Surrogate-model predictions

Compound	Space group	Case	Functional	Binding energy (positive if they attract) (Ga_P(-1) + H_i(+1) → Ga_P–H_i(0)) [eV]
cubic indium phosphide	F-43m	Ga_P–H_i	estimated HSE06 hybrid DFT	1.06